Machine-learning estimates, not calculations

According to ML-r²SCAN+rVV10, cubic YH2(111) covered by orthorhombic ZrSi2(010) has an interfacial work of separation of 2.4 J/m^2.

According to ML-r²SCAN+rVV10, cubic VN(100) covered by hexagonal NbB2(10-11) has an interfacial work of separation of 2 J/m^2.